Estimates from a network trained on simulations for materials that may not exist (not first-principles results):

At the ML-r²SCAN level, the (110) surface of LuMnGe2 in Cmmm shows a work function Φ of 3.57 eV.

According to ML-r²SCAN, the Cr2BeSiB2(211) surface in No. 38 has a work function Φ of 4.73 eV.